Surrogate-model predictions

Within ML-predicted r2SCAN+rVV10, the hexagonal CoSn(10-10)/hexagonal Y5Ge3(10-10) interface is found to have a work of separation of 2.6 J/m².

the orthorhombic InVO4(010)/orthorhombic SrY2O4(100) interface was studied in ML-predicted r2SCAN+rVV10, where its work of separation equals 0.8 J/m².

CuZn(110) in contact with B2O3(01−11) was studied in ML-predicted r2SCAN+rVV10 (remark: this method failed a lab check: a work of adhesion's change between two substrates), where its work of separation equals 0.28 J/m².

Within ML-predicted r2SCAN+rVV10, the tetragonal Sn(101)/cubic ThO2(111) interface (remark: this method failed a lab check: work of separation) is found to have a work of separation of 0.51 J/m².

Within ML-predicted r2SCAN+rVV10, Fm-3m Fe3Al(110) on Pa-3 PtAs2(110) (remark: this method failed a lab check: work of separation) is found to have a work of separation of 3.22 J/m².

the orthorhombic Sr2PdO3(001)/hexagonal CaAgAs(0001) interface was studied in ML-predicted r2SCAN+rVV10, where its work of separation equals 0.8 J/m².

Within ML-predicted r2SCAN+rVV10, R-3m Pt2Te3(0001) on P4/mcc NbTe4(100) is found to have a work of separation of 0.33 J/m².

Within ML-predicted r2SCAN+rVV10, the tetragonal Zr2Si(101)/hexagonal Ru(0001) interface is found to have a work of separation of 4.31 J/m².

Fm-3m LaBi(100) on Pn-3m SiC2N4(100) was studied in ML-predicted r2SCAN+rVV10 (remark: this method failed a lab check: work of separation), where its work of separation equals 0.86 J/m².

P-3m1 Co2AlSi2(01-11) on P63/mmc K3As(0001) was studied in ML-predicted r2SCAN+rVV10 (remark: this method failed a lab check: work of separation), where its work of separation equals 0.75 J/m².

Within ML-predicted r2SCAN+rVV10, P63/mmc Ta4AlC3(0001) on P63/mcm Hf5Ge3(10-11) is found to have a work of separation of 3.76 J/m².

Within ML-predicted r2SCAN+rVV10, the cubic Mo(110)/cubic LaZn(100) interface is found to have a work of separation of 3.56 J/m².

Within ML-predicted r2SCAN+rVV10, the orthorhombic RuGa2(111)/monoclinic Ba2TiO4(001) interface is found to have a work of separation of 1.12 J/m².

Within ML-predicted r2SCAN+rVV10, R-3c Ni3C(10-14) on Fm-3m NbC(100) is found to have a work of separation of 3.35 J/m².

Within ML-predicted r2SCAN+rVV10, the hexagonal Mg(0001)/orthorhombic TiGe2(001) interface is found to have a work of separation of 1.57 J/m².

Pnma MoGe2(100) on P-3m1 Co2AlSi2(0001) was studied in ML-predicted r2SCAN+rVV10, where its work of separation equals 2.8 J/m².

P63/mmc CuS(0001) on R-3m MgAl2Se4(0001) was studied in ML-predicted r2SCAN+rVV10 (remark: this method failed a lab check: work of separation), where its work of separation equals 0.51 J/m².

Within ML-predicted r2SCAN+rVV10, the orthorhombic FeP2(010)/tetragonal Ba4As2O(101) interface is found to have a work of separation of 0.9 J/m².

Fm-3m Al(110) on Fddd Ag2SO4(001) was studied in ML-predicted r2SCAN+rVV10 (remark: this method failed a lab check: work of separation), where its work of separation equals 1.89 J/m².

the cubic CoSi2(110)/tetragonal WSi2(110) interface was studied in ML-predicted r2SCAN+rVV10, where its work of separation equals 3.99 J/m².

the cubic Pd(111)/cubic YPd3(111) interface was studied in ML-predicted r2SCAN+rVV10, where its work of separation equals 3.49 J/m².

Within ML-predicted r2SCAN+rVV10, the hexagonal Ho(10-10)/rhombohedral Zr3O(10-11) interface is found to have a work of separation of 3.12 J/m².

Within ML-predicted r2SCAN+rVV10, the orthorhombic TiB(001)/cubic CoCr2O4(100) interface (remark: this method failed a lab check: work of separation) is found to have a work of separation of 4.95 J/m².

Within ML-predicted r2SCAN+rVV10, the trigonal TiSe2(0001)/orthorhombic Rb2P3(111) interface (remark: this method failed a lab check: work of separation) is found to have a work of separation of 0.61 J/m².